{"compound": "Sr8Mg3InCu7Rh7", "space_group": "Imma, #74", "method": "ML-DFT (r2SCAN)", "400–700 nm absorption cross section per volume of a sphere in water in the small-particle limit [μm²/μm³]": 22.2}
{"compound": "UCo4Ga", "space_group": "P6/mmm, #191", "method": "ML-DFT (r2SCAN)", "400–700 nm absorption cross section per volume of a sphere in water in the small-particle limit [μm²/μm³]": 12.8}
{"compound": "Hf4SnGe", "space_group": "P4/mcc", "method": "ML-DFT (r2SCAN)", "400–700 nm absorption cross section per volume of a sphere in water in the small-particle limit [μm²/μm³]": 14.2}
{"compound": "Sn5CuAu4", "space_group": "P4/mmm, #123", "method": "ML-DFT (r2SCAN)", "400–700 nm absorption cross section per volume of a sphere in water in the small-particle limit [μm²/μm³]": 10.3}
{"compound": "Ni8FeSb2", "space_group": "Immm, #71", "method": "ML-DFT (r2SCAN)", "400–700 nm absorption cross section per volume of a sphere in water in the small-particle limit [μm²/μm³]": 18.3}
{"compound": "Al5MnGa2", "space_group": "P-4m2, #115", "method": "ML-DFT (r2SCAN)", "400–700 nm absorption cross section per volume of a sphere in water in the small-particle limit [μm²/μm³]": 7.77}
{"compound": "Zr2Co4Zn3", "space_group": "C2/m, #12", "method": "ML-DFT (r2SCAN)", "400–700 nm absorption cross section per volume of a sphere in water in the small-particle limit [μm²/μm³]": 12.5}
{"compound": "BaZr4Ag", "space_group": "P4/mmm, #123", "method": "ML-DFT (r2SCAN)", "400–700 nm absorption cross section per volume of a sphere in water in the small-particle limit [μm²/μm³]": 16.3}
{"compound": "Ni3GeSe2S2", "space_group": "R3m, #160", "method": "ML-DFT (r2SCAN)", "400–700 nm absorption cross section per volume of a sphere in water in the small-particle limit [μm²/μm³]": 22.6}
{"compound": "Y2CoPdIn4", "space_group": "Amm2, #38", "method": "ML-DFT (r2SCAN)", "400–700 nm absorption cross section per volume of a sphere in water in the small-particle limit [μm²/μm³]": 15.0}
{"compound": "Y4Pt3", "space_group": "R-3m", "method": "ML-DFT (r2SCAN)", "400–700 nm absorption cross section per volume of a sphere in water in the small-particle limit [μm²/μm³]": 29.0}
{"compound": "Ca2Pd3AlGa4", "space_group": "P-4m2, #115", "method": "ML-DFT (r2SCAN)", "400–700 nm absorption cross section per volume of a sphere in water in the small-particle limit [μm²/μm³]": 31.1}
{"compound": "Hf2Pt3AuSi4", "space_group": "P-4m2, #115", "method": "ML-DFT (r2SCAN)", "400–700 nm absorption cross section per volume of a sphere in water in the small-particle limit [μm²/μm³]": 11.5}
{"compound": "Hf6RuIn5", "space_group": "Cmmm, #65", "method": "ML-DFT (r2SCAN)", "400–700 nm absorption cross section per volume of a sphere in water in the small-particle limit [μm²/μm³]": 13.1}
{"compound": "Ho2Cu2In", "space_group": "P4/mbm, #127", "method": "ML-DFT (r2SCAN)", "400–700 nm absorption cross section per volume of a sphere in water in the small-particle limit [μm²/μm³]": 19.6}
{"compound": "IrPd6Zn", "space_group": "P4/mmm, #123", "method": "ML-DFT (r2SCAN)", "400–700 nm absorption cross section per volume of a sphere in water in the small-particle limit [μm²/μm³]": 13.4}
{"compound": "Zr2AlPt", "space_group": "Amm2", "method": "ML-DFT (r2SCAN)", "400–700 nm absorption cross section per volume of a sphere in water in the small-particle limit [μm²/μm³]": 16.7}
{"compound": "Mg4Sc3N3", "space_group": "Imm2, #44", "method": "ML-DFT (r2SCAN)", "400–700 nm absorption cross section per volume of a sphere in water in the small-particle limit [μm²/μm³]": 26.2}
{"compound": "Nb2Si3Ni3Pt4", "space_group": "Pnma, #62", "method": "ML-DFT (r2SCAN)", "400–700 nm absorption cross section per volume of a sphere in water in the small-particle limit [μm²/μm³]": 12.0}
{"compound": "Zr3Pd3Ni2", "space_group": "P63/mcm", "method": "ML-DFT (r2SCAN)", "400–700 nm absorption cross section per volume of a sphere in water in the small-particle limit [μm²/μm³]": 12.1}
{"compound": "CoPd2Se6", "space_group": "C2/m, #12", "method": "ML-r2SCAN+rVV10", "400–700 nm absorption cross section per volume of a sphere in water in the small-particle limit [μm²/μm³]": 14.2}
{"compound": "MgAu2Ga2", "space_group": "Cmcm", "method": "ML-DFT (r2SCAN)", "400–700 nm absorption cross section per volume of a sphere in water in the small-particle limit [μm²/μm³]": 12.5}
{"compound": "Be14Nb9Al3Ni2", "space_group": "Amm2, #38", "method": "ML-DFT (r2SCAN)", "400–700 nm absorption cross section per volume of a sphere in water in the small-particle limit [μm²/μm³]": 13.7}
{"compound": "Nb3Pd4Sr4", "space_group": "Immm", "method": "ML-DFT (r2SCAN)", "400–700 nm absorption cross section per volume of a sphere in water in the small-particle limit [μm²/μm³]": 20.2}
{"compound": "Sc5Si5P5Ir4", "space_group": "P-3m1, #164", "method": "ML-DFT (r2SCAN)", "400–700 nm absorption cross section per volume of a sphere in water in the small-particle limit [μm²/μm³]": 11.2}
{"compound": "Sc15U3Be8Si3C15", "space_group": "P3m1, #156", "method": "ML-DFT (r2SCAN)", "400–700 nm absorption cross section per volume of a sphere in water in the small-particle limit [μm²/μm³]": 15.0}
{"compound": "Sr2AlSi2", "space_group": "Cmcm, #63", "method": "ML-DFT (r2SCAN)", "400–700 nm absorption cross section per volume of a sphere in water in the small-particle limit [μm²/μm³]": 13.5}
{"compound": "Ag4BS4", "space_group": "F-43m", "method": "ML-r2SCAN+rVV10", "400–700 nm absorption cross section per volume of a sphere in water in the small-particle limit [μm²/μm³]": 4.29}
{"compound": "BaLaNi", "space_group": "Pmma, #51", "method": "ML-DFT (r2SCAN)", "400–700 nm absorption cross section per volume of a sphere in water in the small-particle limit [μm²/μm³]": 23.3}
{"compound": "SrCaGa2", "space_group": "P4/mmm", "method": "ML-DFT (r2SCAN)", "400–700 nm absorption cross section per volume of a sphere in water in the small-particle limit [μm²/μm³]": 27.9}
{"compound": "Mn6RhPd", "space_group": "I4/mmm, #139", "method": "ML-DFT (r2SCAN)", "400–700 nm absorption cross section per volume of a sphere in water in the small-particle limit [μm²/μm³]": 11.7}
{"compound": "Ni5GaSe2", "space_group": "Cmmm", "method": "ML-r2SCAN+rVV10", "400–700 nm absorption cross section per volume of a sphere in water in the small-particle limit [μm²/μm³]": 22.1}